Estimated by a model fitted to DFT

When B on Ga's site next to a vacancy of Zn in InGaZnO4 (P2/m) (an ordered alloy) is calculated with ML-estimated DFT-HSE06 (remark: shallow levels aren't counted), the E(+/−) - E_VBM is 1.26 eV. When a S–Ca defect pair (S_O–Ca_Zr) in monoclinic ZrO2 is calculated with ML-predicted DFT-HSE06 (remark: shallow levels aren't counted), the E(6+/4+) - E_VBM is 0.44 eV.